Formula  Symmetry  Case  Theory  Remark  Result
Pm-3m VTc(100) on Fd-3m ZnGa2O4(111), fit 2  -  -  ML-r2SCAN+rVV10 with HSE06 band edges  this method failed a lab check  Φ_Bp 4.47 eV
Mg2Y6CN  Fm-3m  -  ML-r2SCAN  -  interband ε_2 at 5 eV 5.02
CrH16C8Se2Br2(010) surface  P-1  from the bulk band edges  ML-HSE06  -  EA 1.64 eV
RbNbSe2  P63/mmc  -  ML-r2SCAN  -  predicted slope of the minimum direct gap vs. ln(V/V_0) -1.55 eV